Estimates from a network trained on simulations for possibly hypothetical materials:

## R-3 CrI3(0001) on P-4m2 AlInAs2(112) [zincblende (110)], fit 2
ML-r2SCAN+rVV10 results
interface dipole barrier: -0.02 eV

## (NH4)2MnF5 [Pnma]
ML-r2SCAN+U+rVV10 shifted to the HSE06 gap results
maximum theoretical PV efficiency for a 0.5-micrometer-thick absorber (direct absorption only): 0.0 %

## Ba-Mg-Cu-In compound Ba3Mg2Cu4In2 [P-3m1]
ML-DFT (r2SCAN) results
reflectance at 450 nm: 50.1 %

## Ba-W-Zn-Au compound BaWZn2Au [P4/mmm]
ML-DFT (r2SCAN) results
volumetric mass density: 9.6 g/cm^3